{"compound": "As4Mn2Pt15SrZn", "space_group": "P-6m2", "method": "ML-DFT-r2SCAN", "bulk resistivity at room temperature [μΩ cm]": 50}
{"compound": "Ca2Ni2In", "space_group": "Immm", "method": "ML-DFT-r2SCAN", "bulk resistivity at room temperature [μΩ cm]": 17.9}
{"compound": "BiFeSe", "space_group": "Pbca", "method": "ML-DFT-r2SCAN", "bulk resistivity at room temperature [μΩ cm]": 111}
{"compound": "Ni5Pd3Y2", "space_group": "P4mm", "method": "ML-DFT-r2SCAN", "bulk resistivity at room temperature [μΩ cm]": 22.0}
{"compound": "Ac9Eu4Sn5O11", "space_group": "R-3m", "method": "ML-PBEsol with spin–orbit coupling", "bulk resistivity at room temperature [μΩ cm]": 92}
{"compound": "BaCu", "space_group": "P6_3/mmc", "method": "ML-DFT-PBEsol", "bulk resistivity at room temperature [μΩ cm]": 32.4}
{"compound": "C3N4V5", "space_group": "R-3m", "method": "ML-DFT-PBEsol", "bulk resistivity at room temperature [μΩ cm]": 33.0}
{"compound": "Be2C6P3V6Zr2", "space_group": "R3m", "method": "ML-DFT-PBEsol", "bulk resistivity at room temperature [μΩ cm]": 48}
{"compound": "Ag5Sr", "space_group": "P6/mmm", "method": "ML-DFT-r2SCAN", "bulk resistivity at room temperature [μΩ cm]": 8.4}
{"compound": "AlB3V", "space_group": "P-3m1", "method": "ML-DFT-r2SCAN", "bulk resistivity at room temperature [μΩ cm]": 13.2}
{"compound": "N27Zr26", "space_group": "Fm-3m", "method": "ML-DFT-r2SCAN", "bulk resistivity at room temperature [μΩ cm]": 27.8}
{"compound": "GdVZn", "space_group": "P-62m", "method": "ML-DFT-PBEsol", "bulk resistivity at room temperature [μΩ cm]": 140}